Calculated results with some random noise added

At the approximate HSE06 level, one F atom in place of a host O atom paired with La occupying one Hf site at nearest-neighbour distance in HfO2 (space group Pca21) shows a thermodynamic 0/-2 level above the valence band of 5.7 eV.